compound  theory  remark  modulus of elasticity [GPa]
amorphous Sn57In33Na10 oxide  ML-r²SCAN+rVV10  a learned potential made the glass  112
glassy Zn0.84Zr0.16  ML-DFT (r2SCAN)  a learned potential made the glass; the modulus is about 15% above a fully relaxed glass's  84
H-C-N-Si glass (25 at.% C, 20 at.% N and 18 at.% Si, balance H, 2.138 g/cc)  ML-r²SCAN+rVV10  a learned potential made the glass  120
bismuth aluminum oxynitride glass (Al/(Bi+Al) = 0.19, N/(N+O) = 0.32)  ML-r²SCAN+rVV10  a learned potential made the glass  55
La0.64Ti0.19Zr0.11Ca0.06O1.62 glass  ML-r²SCAN+rVV10  a learned potential made the glass  89
amorphous Fe68B26Ti6  ML-DFT (r2SCAN)  a learned potential made the glass; the modulus is about 15% above a fully relaxed glass's  186
Ge0.65Al0.35O1.825 glass  ML-r²SCAN+rVV10  a learned potential made the glass  73
amorphous Co58P28Ta14  ML-DFT (r2SCAN)  a learned potential made the glass; the modulus is about 15% above a fully relaxed glass's  185
amorphous Ge20As17Te63  ML-r²SCAN+rVV10  a learned potential made the glass  20.2
Sb0.43Se0.17S0.4 glass  ML-r²SCAN+rVV10  a learned potential made the glass  19.6
amorphous B50Al46Y4 oxynitride with 12% N  ML-r²SCAN+rVV10  a learned potential made the glass  100
W0.74La0.18Si0.08O2.65 glass  ML-r²SCAN+rVV10  a learned potential made the glass  38.8
B0.34C0.55N0.11 glass (3.259 g/cc)  ML-r²SCAN+rVV10  a learned potential made the glass  661
Hf0.77Nb0.23O2.12 glass  ML-r²SCAN+rVV10  a learned potential made the glass  133
amorphous Cu88Zr12 oxide  ML-r²SCAN+rVV10  a learned potential made the glass  82
W0.35Si0.36Te0.22Se0.07 glass  ML-r²SCAN+rVV10  a learned potential made the glass  77
Si0.55Nb0.29W0.16O2.305 glass  ML-r²SCAN+rVV10  a learned potential made the glass  50.5
Al0.54Pb0.46O1.27 glass  ML-r²SCAN+rVV10  a learned potential made the glass  54
amorphous Fe80B16P4  ML-DFT (r2SCAN)  a learned potential made the glass; the modulus is about 15% above a fully relaxed glass's  165
Ge0.05Sb0.09Te0.41S0.45 glass  ML-r²SCAN+rVV10  a learned potential made the glass  18.0
amorphous B56C39H5 at 1.514 g/cm³  ML-r²SCAN+rVV10  a learned potential made the glass  127
amorphous La27Ir26Hf25B22 oxide  ML-r²SCAN+rVV10  a learned potential made the glass  84
In0.69Zn0.22Ti0.09O1.435 glass  ML-r²SCAN+rVV10  a learned potential made the glass  106
glassy Co0.48Ta0.37B0.15  ML-DFT (r2SCAN)  a learned potential made the glass; the modulus is about 15% above a fully relaxed glass's  188